ML-r2SCAN+rVV10 gives Sc2O3(100) with a Pb2ZrTiO6(100) [perovskite (110)] overlayer a shortest distance across of 1.96 Å.
ML-r2SCAN+rVV10 predicts that hexagonal BN(0001) with a HoRh(100) overlayer has a shortest distance across of 2.29 Å.
ML-r2SCAN+rVV10 gives Ba2BiSbO6(11-20) with a PbSe(110) overlayer a shortest distance across of 2.28 Å.
ML-r2SCAN+rVV10 predicts that I-42d CdSnAs2(101) on Fm-3m Cu(111), fit 2 has a shortest distance across of 2.35 Å.
ML-r2SCAN+rVV10 gives SrZnO2(101) with a K(111) overlayer a shortest distance across of 2.54 Å.
ML-r2SCAN+rVV10 predicts that Cmcm InI(001) on Fddd Sc2S3(001) has a shortest distance across of 2.75 Å.
ML-r2SCAN+rVV10 gives BeO(10-10) with a TaN(11-20) [P-62m] overlayer a shortest distance across of 1.75 Å.
ML-r2SCAN+rVV10 predicts that Y2SiO5(20-1) with a Ca(100) overlayer has a shortest distance across of 2.24 Å.